Output of a DFT surrogate for known or invented materials (not calculations):

Compound  Space group  Theory  Remark  Result
crystalline Zr3Ir/Al2O3  -  ML-r²SCAN  a learned potential made the glass  unrelaxed work of separation 3.8 J/m²
cubic Ag5Ga21W35Zn  F-43m  ML-r²SCAN  without LO-TO splitting  highest zone-center phonon frequency 311 cm⁻¹